Task: estimate the ML-r2SCAN result for NaBiS2 (space group R-3m) (at 300 K).
Answer: isotopically pure lattice thermal conductivity 1.81 W/(m K)

Q: What does ML-r2SCAN+U give for BaAl4O7 (space group P63/m) (at 300 K)?
A: The isotopically pure lattice thermal conductivity is 10.3 W/(m K).